La2Sc5Zn12 in R-3m / ML-r²SCAN / Drude plasma energy ħΩ_p 2.8 eV
TiSb2 on an AlN(000-1) substrate / ML-r²SCAN with HSE06 band edges (remark: this method failed a lab check) / Ec − EF at the interface 2.4 eV
bilayer of PbS / ML-r²SCAN+rVV10 (remark: this method failed a lab check) / work of separation W_sep 0.39 J/m^2
NaBaGeTaO6 in F-43m / ML-HSE06 / predicted electronic band gap 5.2 eV
Sr4TlSn3 in P63 / ML-r²SCAN / formation energy from the elements -0.7 eV/atom
CoSi on an InP(001) substrate / ML-r²SCAN / interfacial energy 1.6 J/m^2
LaCe2HfN5 in I4/mcm / ML-r²SCAN / effective mass of a hole (m*h) 0.9 m₀
LaTa3 in R-3m, (11-26) surface / ML-r²SCAN+rVV10 / work function 3.3 eV
V3InSn3PtRh2 in P4/mmm, neutral vanadium monovacancy, V-rich growth conditions / ML-r²SCAN / defect formation energy 1.0 eV
Mn9CoGe4 in I222, (010) surface / ML-r²SCAN / work function 4.2 eV
melt-quenched amorphous La21.8Si15.2O63 / ML-r²SCAN (remark: a learned potential made the glass) / energy of formation (E_form) -3.4 eV/atom
CaCrMo2Pb6O16 in I-4m2 / ML-HSE06 (remark: without LO-TO splitting) / top zone-centre optical mode 956 1/cm
Sr7LaTa6Mo2O24 in R3 / ML-r²SCAN / B0 176 GPa
SrFeMn2O6 in P1 / ML-HSE06 / predicted electronic band gap 1.3 eV
Sc7Cu7Au2 in Pcc2 / ML-r²SCAN / bulk resistivity at room temperature 44 μΩ cm
Ca3B2Se6 in C2/c, F on Se's site / ML-r²SCAN with HSE06 band edges (remark: further charges may be stable) / (0/-1) charge transition level above the VBM 2.3 eV
In0.5Ga0.5P/In0.0625Al0.625Ga0.3125As0.8125Sb0.1875 on a (001) GaAs substrate / ML-HSE06 + SOC (remark: this method failed a lab check) / band offset CBM(In0.0625Al0.625Ga0.3125As0.8125Sb0.1875) − CBM(In0.5Ga0.5P) 0.1 eV
ErBi on an O-terminated diamond(110) substrate / ML-r²SCAN with HSE06 band edges (remark: this method failed a lab check; 4f levels left out) / Ec − EF at the interface 3.2 eV
amorphous Al38Sb32Ta30 oxide / ML-r²SCAN (remark: a learned potential made the glass) / predicted band gap Eg including band-tail states 3.4 eV
BSb in F-43m, Be on B's site, in the growth that favours it most / ML-r²SCAN+rVV10 with HSE06 band edges (remark: further charges may be stable) / formation energy with the Fermi level at midgap 0.1 eV
Ba2Nb2C3F12 in Cmmm / ML-r²SCAN / formation energy from the elements -2.9 eV/atom
PbVO4 in P42/ncm / ML-r²SCAN+U / CBM effective mass 2.6 m₀
Ba3YBi3 in P21/c, (001) surface, from the bulk band edges / ML-r²SCAN+rVV10 / ionization energy 3.1 eV
In0.0625Al0.9375As/Ge0.9375Sn0.0625 on GaAs(110) / ML-HSE06 + SOC (remark: this method failed a lab check) / band offset CBM(Ge0.9375Sn0.0625) − CBM(In0.0625Al0.9375As) -0.1 eV